* As3 Nb8 P1 S3 Te1 (Pnma): ML-r2SCAN meta-GGA formation enthalpy -0.94 eV atom⁻¹